# Learned estimates of DFT results for possibly hypothetical materials (not simulated directly)

film of Nb (110) on scheelite-type CaMoO4 (112) / ML-r2SCAN+rVV10 with HSE06 band edges / electron barrier height 0.57 eV
Pt13InCr3Ca5 [Cmmm] / ML-r²SCAN / G-modulus 58 GPa
PuSc2Na3Se6 [C2/m] / ML-r²SCAN / average electron effective mass 13.2 m_e
Al7Sr6O16F (101) [I-42d] / ML-r2SCAN+rVV10 / surface energy σ 1.44 J m-2
NbB (010)/BaAl2O4 (0001) / ML-r2SCAN+rVV10 (remark: this method failed a lab check) / interfacial work of separation 2.31 J m-2
In5Ti2Ta5 [C2/m] / ML-r²SCAN / estimated VBM–CBM gap 0.00 eV
ordered In0.875Al0.125As [F-43m], Mg at the Al position (Mg_Al) / ML-DD-RSH-CAM (remark: further charges may be stable) / (0/-) CTL above the VBM 0.02 eV
Ni6In5Sc6Mg5Hf6 [Fm-3m] / ML-r²SCAN / E_form -0.36 eV/atom
PdB4In2 [I4/mmm] / ML-r²SCAN / K0 128 GPa
PtBa (10-10) [P63/mmc] / ML-RPBE / nitrogen adsorption energy calculated with the RPBE functional 0.92 eV
Bi2OS2 (100) [Cmc21], from the bulk band edges / ML-r²SCAN / IP 5.14 eV
SnTaHfC [P-6m2] / ML-r²SCAN / G-modulus 88 GPa